BaRu$_{2}$GeO$_{6}$ (Pnma)
functional: ML-r²SCAN+U
shear modulus: 55 GPa

Sc8BiSb5 (I-4)
functional: ML-r²SCAN+rVV10
shear modulus: 40.5 GPa